# Properties predicted by machine learning for known or invented materials (not simulated directly)

We ran ML-r2SCAN+rVV10 on NiAl(110) bonded to PdCoO2(01−12) (delafossite structure) (remark: this method failed a lab check) and found that its work of separation is 2.4 J/m².
We ran an ML model of a dielectric-dependent hybrid + spin-orbit coupling on the junction between β-Ga1.75In0.25O3 and β-Al0.75In0.5Ga0.75O3, strained to β-AlGaO3 (010) (remark: this method failed a lab check) and found that its electron barrier from the first layer into the second is 0.2 eV.
When Ce2PuN2As2 in C2/m is calculated with ML-DFT-r2SCAN, the formation energy is -1.5 eV/atom.
When a dilute Ba solute in W in Pm-3n is calculated with ML-DFT-r2SCAN, the heat of solution from its element is 7.4 eV.
When the (010) surface of Ba3Fe3Te6Ir3Rh5 in Pmm2 is calculated with ML-DFT-r2SCAN, the work function is 2.9 eV.
We ran ML-r2SCAN+rVV10 on Zr10Ga5Bi3 in P-62m and found that its shear modulus is 66 GPa.
We ran ML-r2SCAN with HSE06 band edges on the Ga_Ge defect in Sr3Al3Ge2SbO14 in P321 (remark: further charges may be stable) and found that its transition level above valence band (0/-1) is 1.5 eV.
We ran ML-DFT-r2SCAN on SrGd3YSi3O13 in P6_3 (T/K = 300) and found that its isotopically pure lattice thermal conductivity is 1.9 W/(m K).
We ran ML-r2SCAN with HSE06 band edges on the VNi3/AlGaN2(000-1) interface (remark: this method failed a lab check) and found that its electron barrier is 2.0 eV.
We ran ML-DFT-r2SCAN on the ZrGe2/InAlAs2(110) interface and found that its interface energy is 0.6 J/m².
We ran ML-DFT-HSE06 on Mg2YCr3Se8 in R-3m and found that its electronic permittivity is 7.2.
When the TaB2/β-Ga2O3(010) interface is calculated with ML-r2SCAN with HSE06 band edges (remark: this method failed a lab check), the electron barrier is 0.3 eV.
We ran ML-r2SCAN+rVV10 with HSE06 band edges on cubic ErNiSb(110) on a tetragonal BiOF(001) substrate (remark: 4f levels left out) and found that its valence offset (film less substrate) is 4.0 eV.
We ran an ML model of a learned potential on amorphous Ge0.21As0.42Se0.07S0.3 and found that its density is 3.8 g/cm³.
When Ba5LaAlHf3Ge2O18 in C2 is calculated with ML-DFT-r2SCAN (remark: without LO-TO splitting), the highest zone-center phonon frequency is 821 cm-1.
When NaBaAlH6 in Pnma is calculated with ML-DFT-r2SCAN, the hole mass is 1.3 m_e.
We ran ML-DFT-r2SCAN on CaAgF6 in P-1 (remark: without LO-TO splitting) and found that its highest zone-center phonon frequency is 582 cm-1.
We ran ML-DFT-r2SCAN on Na10B14O25Cl2 in F23 and found that its predicted band gap is 6.1 eV.
We ran ML-DFT-r2SCAN on the (100) surface of YB4 in P4/mbm and found that its surface energy is 2.4 J/m2.
When the (11-2) surface of Ti6VS12 in C2/m is calculated with ML-DFT-r2SCAN, the adsorption energy of C by r2SCAN is 3.7 eV.
We ran ML-r2SCAN with HSE06 band edges on the N_Se defect in Ga2Se3 in Cc (remark: further charges may be stable) and found that its transition level above valence band (0/-1) is 0.3 eV.
When tantalum germanium hafnium oxide glass (Ge/(Ta+Ge+Hf) = 0.34, Hf/(Ta+Ge+Hf) = 0.25) is calculated with ML-r2SCAN with HSE06's shift (remark: a learned potential made the glass; this method failed a lab check), the predicted Tauc gap is 5.0 eV.
When amorphous silicon zirconium oxynitride (Zr/(Si+Zr) = 0.19, N/(N+O) = 0.5) is calculated with ML-r2SCAN+rVV10 (remark: a learned potential made the glass), the density is 3.3 g/cm³.
When ordered Al2Te0.5S2.5 in Imma is calculated with ML-DFT-r2SCAN, the predicted band gap is 1.2 eV.
We ran ML-DFT-HSE06 on amorphous Si0.04Sb0.05S0.91 (remark: a learned potential made the glass) and found that its predicted gap without tail states is 3.0 eV.
When the (100) surface of SrW2O6 in C2/m (from the bulk band edges) is calculated with ML-DFT-HSE06, the ionization energy is 3.4 eV.
When Ru(0001) bonded to AlF3(01−12) (rhombohedral trifluoride structure) is calculated with ML-r2SCAN+rVV10 with HSE06 band edges, the electron barrier is 2.3 eV.
When LaPtPO in P3m1 is calculated with ML-r2SCAN+rVV10, the formation energy is -2.1 eV/atom.
We ran ML-DFT-r2SCAN on the (110) surface of bcc Zn and found that its work function is 4.4 eV.
When Sc5N4 in P-3m1 is calculated with ML-DFT-r2SCAN, the shear modulus is 100 GPa.
When Co2FeTl in Cmcm is calculated with ML-DFT-r2SCAN, the formation energy is 0.2 eV/atom.
When amorphous Si85Sc15 oxide is calculated with ML-DFT-r2SCAN (remark: a learned potential made the glass), the formation energy is -3.0 eV/atom.